Surrogate-model predictions

Crystal; Functional; Work of separation [J/m²]
I4/mcm TiSb2(110) on Pm-3m LaSn3(100); ML-estimated r2SCAN+rVV10; 1.73